A machine-learned model estimated all of the following values to approximate the stated functional; they are not calculations or measurements. Some random noise has been added.

Next is a vacancy decorated with two Se and two Ga on adjacent substitutional sites in Ge, where ML-HSE06 puts the total binding energy (fully separated minus clustered, neutral charge states throughout) at 5.2 eV.
The dopant segregation energy (best interface site relative to the semiconductor interior, negative if the interface is preferred) that ML-r2SCAN assigns to the Sc_i defect where Ni5Ga3 (relaxed from COD 1523251) meets Si(001) (remark: an idealized interface) is -2.5 eV.
Going by ML-r2SCAN, the interfacial dopant segregation energy for interstitial Cu at the buried interface of La2Ni3-covered Si(110) (remark: an idealized interface) should be -1.56 eV.
In ML-r2SCAN+rVV10, the separation energy per unit area (after relaxation, impurity kept on the side that minimizes the energy) associated with Al3Sc(111) on B-ended VB2(0001) (aluminium diboride structure) with a sheet density of 1.0e15 N atoms per cm² where the two meet (remark: this method has passed no lab check, and failed one on pairs that react) is 0.85 J/m2.
With exchange and correlation described by ML-r2SCAN, the interfacial work of separation for the Au(111)/rutile-type SnO2(110) stack with a sheet density of 1.3e15 Mn atoms per cm² between the layers (remark: not checked against measurements) is about 1.88 J/m².
Our ML-r2SCAN estimate of the work of adhesion (energy per area to part the interface into relaxed surfaces, leaving the impurity where the energy is lower) for the Cu(111)/Sr2TiO4(001) (K2NiF4 structure) junction incorporating C at a dose of 6.7e14 cm^-2 (remark: not checked against measurements) is 0.6 J/m2.
Density functional theory with ML-HSE06 puts the defect-pair binding energy (all species neutral, positive for attraction) for Sn substituting for Si in the first coordination shell of Ba at a site normally held by Si in Si at 0.2 eV.
Modelling the Cu(111)-on-ZrN(110) (rock salt structure) interface carrying an amount of S equivalent to 1/3 ML (remark: this method has passed no lab check, and failed one on pairs that react) with ML-r2SCAN+rVV10, one finds that the relaxed work of separation (cost per unit area of detaching the film, with the impurity on the more favourable face) is about 1.7 J/m².
